Approximate values from a learned model for materials that may not exist (not calculations).

Calculations on RaGe2O2N2 (P1) with ML-r2SCAN yield an elastic stiffness constant C33 of 141 GPa.
Calculations on BaCo2GeO6 (Pbcm) with ML-r2SCAN+U yield an elastic stiffness constant C33 of 249 GPa.
With ML-r2SCAN+U, we obtain for Ca3ZnTiO6 (R-3c) an elastic stiffness constant C33 of 284 GPa.
Calculations on Sn2Ru3In (P4/mmm) with ML-r2SCAN yield an elastic stiffness constant C33 of 328 GPa.
Calculations on C16H20CoN14Se2 (P-1) with ML-r2SCAN+rVV10 yield an elastic stiffness constant C33 of 30 GPa.
With ML-r2SCAN, we obtain for VIr5Zn4 (P4/mmm) an elastic stiffness constant C33 of 298 GPa.
Calculations on CrTa11N12 (C2) with ML-r2SCAN yield an elastic stiffness constant C33 of 620 GPa.
Calculations on Nb3V2Ag15 (Pcca) with ML-r2SCAN yield an elastic stiffness constant C33 of 169 GPa.
Calculations on Ag16PbMg7O32 (I-4) with ML-r2SCAN+U yield an elastic stiffness constant C33 of 199 GPa.
Calculations on SrAl2Te2S2 (R-3m) with ML-r2SCAN+rVV10 yield an elastic stiffness constant C33 of 35 GPa.
With ML-r2SCAN, we obtain for CaRh3Si2 (P6/mmm) an elastic stiffness constant C33 of 335 GPa.
Calculations on Sr3La3Co12As4P8 (P4/mmm) with ML-r2SCAN yield an elastic stiffness constant C33 of 114 GPa.